ML estimates for real and hypothetical materials (not calculations).

[ML-r²SCAN] cubic Fe2Al3Si7 [#216]: electronic DOS at the Fermi energy = 0.299 per eV per atom
[ML-r²SCAN] orthorhombic Zn2ErCa3 [#65]: electronic DOS at the Fermi energy = 0.75 per eV per atom
[ML-r²SCAN+rVV10] monoclinic Pd2Te3N [#12]: electronic DOS at the Fermi energy = 0.355 per eV per atom
[ML-r²SCAN] tetragonal RuFe3La4Ca2 [#127]: electronic DOS at the Fermi energy = 0.72 per eV per atom
[ML-r²SCAN] tetragonal Pt2Ir2Sr [#139]: electronic DOS at the Fermi energy = 0.669 per eV per atom
[ML-r²SCAN] W2Ni9Rh [P4/mmm]: electronic DOS at the Fermi energy = 0.621 per eV per atom
[ML-r²SCAN] orthorhombic CuNi3In4 [#25]: electronic DOS at the Fermi energy = 0.452 per eV per atom
[ML-r²SCAN] tetragonal Zn8Mg4Th3Hf [#127]: electronic DOS at the Fermi energy = 0.437 per eV per atom
[ML-r²SCAN] Y2PdNi3As4 [P-4m2]: electronic DOS at the Fermi energy = 0.347 per eV per atom
[ML-r²SCAN] La7Y9Cr14Ga8Rh [P2/m]: electronic DOS at the Fermi energy = 0.522 per eV per atom
[ML-r²SCAN] orthorhombic AuAl4La5 [#71]: electronic DOS at the Fermi energy = 0.615 per eV per atom
[ML-r²SCAN] rhombohedral Ru8HfSi7 [#166]: electronic DOS at the Fermi energy = 0.163 per eV per atom
[ML-r²SCAN] cubic PbPtPr [#216]: electronic DOS at the Fermi energy = 1.02 per eV per atom
[ML-r²SCAN] tetragonal Ti4Mg3SrAs4Se4 [#129]: electronic DOS at the Fermi energy = 0.290 per eV per atom
[ML-r²SCAN] orthorhombic PdZr3N [#63]: electronic DOS at the Fermi energy = 0.531 per eV per atom
[ML-r²SCAN] monoclinic Ir4Mo2Mg12Ca9 [#8]: electronic DOS at the Fermi energy = 0.552 per eV per atom